Estimates for ideal, clean interfaces

Within ML-r2SCAN+rVV10, C11b TaNi2 (110) covered by cubic Ir (111) is found to have a work of separation of 5.5 J m⁻².